Learned estimates of DFT results (not simulated directly)

formula & method & remark & static dielectric constant ε$_0$ \\
\hline
amorphous As38Si38La24 oxide & ML-r²SCAN & a learned potential made the glass & 9.7 \\
glassy Si–B–Ca–O–N (28.6 at.% Si, 4.7 at.% B, 2.9 at.% Ca, 57.5 at.% O and 6.4 at.% N) & ML-r²SCAN & a learned potential made the glass & 4.87 \\
glassy Hf–Si–Zr–La–O (17.1 at.% Hf, 9.1 at.% Si, 5.7 at.% Zr, 1.7 at.% La and 66.4 at.% O) & ML-r²SCAN & a learned potential made the glass & 14.7 \\
glassy La–Si–Mg–O–N (18.2 at.% La, 16.6 at.% Si, 5.7 at.% Mg, 46.5 at.% O and 13.1 at.% N) & ML-r²SCAN & a learned potential made the glass & 16.6 \\
amorphous Ca65Zr35 oxide & ML-r²SCAN & a learned potential made the glass & 16.6 \\
glassy La–Si–Mg–Ta–O (12.2 at.% La, 9.6 at.% Si, 8.1 at.% Mg, 7 at.% Ta and 63.1 at.% O) & ML-r²SCAN & a learned potential made the glass & 15.1 \\
amorphous Sb14Ge21Se65 & ML-r²SCAN & a learned potential made the glass & 11.9 \\
amorphous Zn62Ge16Si16In6 oxide & ML-r²SCAN & a learned potential made the glass & 10.5 \\
amorphous Fe65Te35 oxide & ML-r²SCAN & a learned potential made the glass & 17.2 \\
glassy GeTeSe (atomic ratio Ge:Te:Se = 47:31:22) & ML-r²SCAN & a learned potential made the glass & 26.6 \\
glassy W–Ge–In–O (16.4 at.% W, 6.9 at.% Ge, 5.5 at.% In and 71.2 at.% O) & ML-r²SCAN & a learned potential made the glass & 9.3 \\
glassy Si–Ti–O (18.7 at.% Si, 14.7 at.% Ti and 66.7 at.% O) & ML-r²SCAN & a learned potential made the glass & 8.2 \\